Values estimated by a neural network for materials that may not exist

Formula & Theory & Remark & Ideal work of separation [J m⁻²] \\
\hline
Ba(110)/Ti-terminated CaTiO3(010) interface & ML-r²SCAN+rVV10 & this method failed a lab check & 1.79 \\
Bi(0001)/Mo2N(100) interface & ML-r²SCAN+rVV10 & this method failed a lab check & 1.32 \\
Cd(0001)/B-terminated VB2(0001) interface & ML-r²SCAN+rVV10 & this method failed a lab check & 1.68 \\
Mo(110)/Sc2O3(110) interface & ML-r²SCAN+rVV10 & this method failed a lab check & 1.63 \\
Pd(001)/Mo2N(001) interface & ML-r²SCAN+rVV10 & this method failed a lab check & 3.75 \\
Pt3Sn(111) on Nb2O5(111) (B-type pentoxide structure) & ML-r²SCAN+rVV10 & this method failed a lab check & 0.85 \\
Ir(111)/B-terminated NbB2(0001) interface & ML-r²SCAN+rVV10 & this method failed a lab check & 4.31 \\
CuPd(110)/RhSi(110) interface & ML-r²SCAN+rVV10 & this method failed a lab check & 3.34 \\
Li(110)/V-terminated VB2(0001) interface & ML-r²SCAN+rVV10 & this method failed a lab check & 2.26 \\
Sb(0001)/KCl(001) interface & ML-r²SCAN+rVV10 & this method failed a lab check & 0.19 \\
TiAl(101)/MoSi-terminated Mo5Si3(110) interface & ML-r²SCAN+rVV10 & this method failed a lab check & 3.99 \\
Ag(001)/TeO2(101) interface & ML-r²SCAN+rVV10 & this method failed a lab check & 0.59 \\
Ni(001) on NaTaO3(001) (orthorhombic perovskite structure) & ML-r²SCAN+rVV10 & this method failed a lab check & 1.47 \\
Pd(001)/Li-terminated LiAlO2(101) interface & ML-r²SCAN+rVV10 & this method failed a lab check & 0.86 \\
CuZn(110) on LiF(110) (rock salt structure) & ML-r²SCAN+rVV10 & this method failed a lab check & 0.48 \\
Mg(0001)/WO3(−101) interface & ML-r²SCAN+rVV10 & this method failed a lab check & 1.93 \\
Ni(001)/Sr2TiO4(001) interface & ML-r²SCAN+rVV10 & this method failed a lab check & 1.32 \\
Nb(110)/VC(110) interface & ML-r²SCAN+rVV10 & this method failed a lab check & 5.51 \\
TiN(001)/Al-terminated Nb2AlC(0001) interface & ML-r²SCAN+rVV10 & this method failed a lab check & 1.79 \\
Sb(0001)/TiSi-terminated Ti5Si3(10−11) interface & ML-r²SCAN+rVV10 & this method failed a lab check & 1.64 \\
Sb(0001) on Sr-ended SrMoO3(001) (cubic perovskite structure) & ML-r²SCAN+rVV10 & this method failed a lab check & 0.80 \\
Cu3Au(111)/corundum-structured Ga2O3(0001) interface & ML-r²SCAN+rVV10 & this method failed a lab check & 1.24 \\
CuZn(110)/NaCl(001) interface & ML-r²SCAN+rVV10 & this method failed a lab check & 0.29 \\
Y(0001)/Zr-terminated CaZrO3(010) interface & ML-r²SCAN+rVV10 & this method failed a lab check & 2.06 \\
Co(0001)/Ti2N(111) interface & ML-r²SCAN+rVV10 & this method failed a lab check & 3.45 \\
W(110)/ThO2(110) interface & ML-r²SCAN+rVV10 & this method failed a lab check & 1.48 \\
K(110)/CaO(110) interface & ML-r²SCAN+rVV10 & this method failed a lab check & 0.68 \\
La(111) on LaScO3(100) (orthorhombic perovskite structure) & ML-r²SCAN+rVV10 & this method failed a lab check & 1.53 \\
Sb(0001)/Bi2O3(−101) interface & ML-r²SCAN+rVV10 & this method failed a lab check & 0.29 \\
AgMg(110)/TaN-terminated tungsten carbide-structured TaN(10−11) interface & ML-r²SCAN+rVV10 & this method failed a lab check & 2.10 \\
Cr(110)/rutile-structured GeO2(100) interface & ML-r²SCAN+rVV10 & this method failed a lab check & 2.85 \\
Pt(111)/Hf-terminated HfB2(0001) interface & ML-r²SCAN+rVV10 & this method failed a lab check & 6.13 \\